# Estimates from a network trained on simulations for possibly hypothetical materials

| Formula | Symmetry | Method | Remark | Minimum lattice thermal conductivity [W/(m K)] |
|---|---|---|---|---|
| MoAl22 | #227 | ML-r²SCAN | probably metallic, and in good metals electrons carry most of the heat | 1.39 |
| TiSrRhPt | #47 | ML-r²SCAN | probably metallic, and in good metals electrons carry most of the heat | 0.623 |
| P4O6Se4 | #120 | ML-r2SCAN+rVV10 | - | 0.420 |
| CrPt2O6 | #162 | ML-r²SCAN | probably metallic, and in good metals electrons carry most of the heat | 1.50 |